Estimated by a model fitted to DFT

Crystal  Functional  Remark  Interfacial work of separation [J/m2]
Fm-3m LaSb(100) on I-42m V3S(110)  estimated r2SCAN+rVV10  -  1.7
tetragonal YB₄(100) on an orthorhombic Ba₂ZnBi₂(110) substrate  estimated r2SCAN+rVV10  this method failed a lab check: work of separation  1.61
P6322 Ni3N(0001) on P6/mmm VB2(10-11)  estimated r2SCAN+rVV10  -  4.21
ZrSi2-type HfGe₂(010) on an orthorhombic Co₂Si(001) substrate  estimated r2SCAN+rVV10  -  3.94